orthorhombic CaPdZn2Ge (Imm2); ML-r²SCAN, quasi-harmonic to first order; r2SCAN-calculated average linear thermal expansivity at T = 300 K 17.0 ppm/K
monoclinic HfTiV6CrMo (Cm); ML-r²SCAN, quasi-harmonic to first order; r2SCAN-calculated average linear thermal expansivity at T = 300 K 7.5 ppm/K
triclinic SrLaTaCdPbO8 (P-1); ML-r²SCAN, quasi-harmonic to first order; r2SCAN-calculated average linear thermal expansivity at T = 300 K 8.5 ppm/K
hexagonal NaBaInTeO6 (P-6c2); ML-r2SCAN meta-GGA; mean linear CTE at 300 K 10.9 ppm/K